{"compound": "Ca₃Mo₂O₉", "space_group": "R-3c", "method": "ML-DFT-r2SCAN", "bulk modulus divided by modulus of rigidity": 3.46}
{"compound": "Er₂Ag₃B₃O₅F₈", "space_group": "P1", "method": "ML-DFT-r2SCAN", "remark": "4f levels left out", "estimated band gap volume deformation potential [eV]": -0.16}
{"compound": "I-42d AgAlTe2(101) on Fm-3m CdF2(110)", "method": "ML-r2SCAN+rVV10 with HSE06 band edges", "conduction band offset of the film with respect to the substrate [eV]": 1.19}
{"compound": "LaTiAu", "space_group": "P4/nmm", "method": "ML-DFT-r2SCAN", "incompressibility K [GPa]": 76}
{"compound": "KSr2PuO6", "space_group": "P21/c", "method": "ML-DFT-r2SCAN", "hole density-of-states effective mass [m₀]": 8.3}
{"compound": "LiAlSiS₄", "space_group": "P-42c", "method": "ML-DFT-r2SCAN", "mass per unit volume [g cm⁻³]": 2.10}
{"compound": "GaSb–In₀.₀₆₂₅Ga₀.₉₃₇₅As₀.₁₂₅Sb₀.₈₇₅ heterointerface, strained to InAs (110)", "method": "ML-HSE06+SOC", "estimated E_g(second layer) [eV]": 0.423}
{"compound": "Ni₂SnTe₂", "space_group": "P6₃/mmc", "method": "ML-r2SCAN+rVV10", "C13 [GPa]": 28}
{"compound": "Ba₂PtAu₃Sn₄", "space_group": "P-4m2", "method": "ML-DFT-r2SCAN", "min. plasma freq. [eV]": 3.00}
{"compound": "RbIrS₂", "space_group": "R-3m", "method": "ML-r2SCAN+rVV10 and r2SCAN", "dimensionless Fröhlich coupling strength for electrons": 0.46}
{"compound": "AgP3O8", "space_group": "C2/m", "method": "ML-DFT-r2SCAN", "energy separation to the next conduction band [eV]": 1.59}
{"compound": "NbV4MoIr2Rh6", "space_group": "C2/m", "method": "ML-DFT-r2SCAN", "real relative permittivity (n² − k²) at 633 nm": -0.4}
{"compound": "LiGdNpF₈", "space_group": "I-4", "method": "ML-r2SCAN+U", "saturation magnetic polarisation J_s [T]": 0.572}
{"compound": "La₃Ag₂Ga₄", "space_group": "C2/m", "method": "ML-DFT-r2SCAN", "spectral width of the indefinite-permittivity range [eV]": 0.000}
{"compound": "YMnTe₄", "space_group": "P4/nmm", "method": "ML-r2SCAN+rVV10", "ferromagnetic stabilization energy relative to the lowest competing magnetic order [meV per magnetic atom]": -48}
{"compound": "MgSiN₂", "space_group": "Cm", "system": "at a temperature of 300 K", "method": "ML-DFT-r2SCAN", "median group velocity of heat-carrying phonons [km/s]": 6.00}
{"compound": "Ta12TiIn2Pt", "space_group": "Amm2", "method": "ML-DFT-r2SCAN", "Drude plasma energy (maximum over directions) [eV]": 3.26}
{"compound": "Y6Pd2Mn", "space_group": "P1", "method": "ML-DFT-r2SCAN", "resistivity × MFP, worst axis [×10⁻¹⁶ Ω m²]": 52}
{"compound": "Rb6ScCu5", "space_group": "Cmmm", "method": "ML-DFT-r2SCAN", "Drude plasma energy (maximum over directions) [eV]": 2.44}
{"compound": "HgZn₄Se₄S", "space_group": "Imm2", "system": "Mg_Zn", "method": "ML-r2SCAN, against HSE06's band edges", "deepest defect energy level (above the VBM or below the CBM, whichever is closer) [eV]": 0.215}
{"compound": "Hf₃WMn₂", "space_group": "P4mm", "method": "ML-DFT-r2SCAN", "remark": "probably metallic, and in good metals electrons carry most of the heat", "glass limit of κ_lat [W m⁻¹ K⁻¹]": 0.637}
{"compound": "TiVC", "space_group": "P3m1", "method": "ML-DFT-r2SCAN", "Im ε_inter at ħω = 1.5 eV": 23.7}
{"compound": "Ba3Y3Ga7Pt24", "space_group": "Amm2", "method": "ML-DFT-r2SCAN", "dip reflectance [%]": 52.2}
{"compound": "Co₃As₆O₂₀", "space_group": "C222₁", "method": "ML-r2SCAN+U", "electron DOS effective mass [m₀]": 8.8}